Formula  Symmetry  Method  Result
Li3V4TeO15  Cm  ML-DFT-r2SCAN  high-frequency dielectric constant ε_∞ 4.18
Cu2ScInO4  P-3m1  ML-DFT-r2SCAN  high-frequency dielectric constant ε_∞ 5.24
SiBO2N  Ima2  ML-DFT-HSE06  high-frequency dielectric constant ε_∞ 2.60
Ag2Zn2SiO5  P63  ML-DFT-r2SCAN  optical dielectric constant calculated with r2SCAN 4.11
Ca2Ti3O8  I41/acd  ML-DFT-r2SCAN  optical dielectric constant calculated with r2SCAN 4.51
Sc2V4MoSe7O6  Cc  ML-DFT-HSE06  high-frequency dielectric constant ε_∞ 9.5
HfZrSnPbO8  P-1  ML-DFT-r2SCAN  high-frequency dielectric constant ε_∞ 4.95
ZnInGaGeAs2P2  P1  ML-DFT-r2SCAN  optical dielectric constant calculated with r2SCAN 11.3
La3LuO6  R3  ML-HSE06, on the structure from r2SCAN  optical dielectric constant ε_∞ calculated with HSE06 3.87
YAl3N4  Cmcm  ML-DFT-r2SCAN  optical dielectric constant calculated with r2SCAN 5.03
Ba2Ca4S3O3  R-3  ML-DFT-r2SCAN  optical dielectric constant calculated with r2SCAN 4.22
GaGeO3  P-31m  ML-r2SCANh  high-frequency dielectric constant ε_∞ 3.52